Values estimated by a neural network for known or invented materials (not first-principles results).

ML-r²SCAN predicts that sodium aluminum double tungstate (C2/c) has a conduction-band effective mass of 4.8 mₑ. ML-HSE06 with spin-orbit coupling where it matters, over all directions gives BaTb2Gd2MgO8 (F222) a conduction-band effective mass of 0.99 mₑ. ML-r²SCAN+rVV10 gives C10H22N4S2 (P2_1/c) a conduction-band effective mass of 4.0 mₑ. ML-r²SCAN gives SrAg2Nb2O7 (I4/mmm) a conduction-band effective mass of 0.47 mₑ.